README: all listed values are machine-learned estimates of what the stated method would give and should not be cited as calculations or measurements. Some random noise has been added.

Applied to the YNi/silicon (001) interface with a single F interstitial (remark: an idealized interface), surrogate r²SCAN gives the interface segregation energy as -2.0 eV.
This section concerns Se at a site normally held by Si at the plane of contact between a-SiO1.22N0.52 and SiGe (001) (remark: an idealized interface; a learned potential made the glass), whose dopant segregation energy in surrogate r²SCAN is -2.2 eV.
For platinum on silicon (111) with Se on a host lattice site at the interface (remark: an idealized interface), the segregation energy (best interface site versus semiconductor bulk, negative values favour pile-up) expected from surrogate r²SCAN is about -1.70 eV.
The predicted solute segregation energy (energy with the dopant at its preferred interface site less that with it in the semiconductor) for one Fe atom in an interstitial position at the junction of La2Ni3 (relaxed from COD 1540869) and silicon (110) (remark: an idealized interface), using surrogate r²SCAN, is -2.0 eV.
Going by surrogate r²SCAN, the segregation energy per atom (most stable interface position minus a position inside the semiconductor) for substitutional Sn at the interface of Rh2Sn on silicon (111) (remark: an idealized interface) should be -0.07 eV.
System: the Te-on-Ge substitution at the plane of contact between Cr3Ge (A15) and germanium (111) (remark: an idealized interface); functional: surrogate r²SCAN; best-site segregation energy (interface minus semiconductor interior): about -1.95 eV.
